tetragonal Ru8Fe4Nb(110) surface (I4/mmm) by ML-r²SCAN => specific surface energy 2.62 J/m²
orthorhombic Co2Y2Si (Immm), neutral vacancy on the Si sublattice, Si-rich chemical potentials by ML-r²SCAN => E_f 3.13 eV
cubic copper (Cu) (P4132), dilute limit of Zn doping by ML-r²SCAN => impurity solution energy relative to its pure element -0.23 eV
melt-quenched amorphous 73.3PbO·22HfO2·4.7Sc2O3 by ML-r²SCAN with HSE06's shift (remark: a learned potential made the glass; this method failed a lab check) => predicted optical gap E_opt from Tauc extrapolation 2.83 eV
LaCuO2 (P3m1) by ML-r²SCAN => effective hole mass 3.3 m_e
rhombohedral ordered Zr0.75Ti0.25O2(0001) surface (R-3m) by ML-r²SCAN+rVV10 => VBM depth below vacuum 7.73 eV
tetragonal Ga6AgSr (P4/mmm) by ML-r²SCAN => bulk modulus K 65 GPa
amorphous SiO2/HfO2 with an oxide layer of 75% P and 25% Ac by ML-r²SCAN (remark: a learned potential made the glass; this method failed a lab check; the HfO2 is largely crystalline) => Vth shift -0.536 V
LiZn3 (R32), (0001) surface by ML-r²SCAN => workfunction 3.63 eV
CsCrGeSeS3 (R-3) by ML-r²SCAN (remark: without LO-TO splitting) => highest optical phonon frequency at Γ 407 cm^-1
Al(100)/BaBiO3(111) stack by ML-r²SCAN+rVV10 (remark: this method failed a lab check) => work of separation 3.29 J/m²
In (I4/mmm), dilute Sr solute by ML-r²SCAN => impurity solution energy relative to its pure element -1.43 eV
NiV2Ir5 (F-43m) by ML-r²SCAN => rigidity modulus 171 GPa
melt-quenched amorphous Si0.82Ti0.18O0.743N0.838 by ML-r²SCAN with HSE06's shift (remark: a learned potential made the glass; this method failed a lab check) => predicted optical gap E_opt from Tauc extrapolation 3.47 eV
KHf4Mg3GeTe2 (F-43m), (111) surface by ML-r²SCAN+rVV10 => specific surface energy 0.60 J/m²
tetragonal Hg7MgLi7P9 (P4/nmm), Li interstitial, in the growth environment that most promotes this defect by ML-r²SCAN with HSE06 band edges (remark: further charges may be stable) => formation energy with the Fermi level at midgap 0.71 eV